ThFeB$_{2}$ [Fm$\bar{3}$m] by ML-r²SCAN → bulk elastic modulus 148 GPa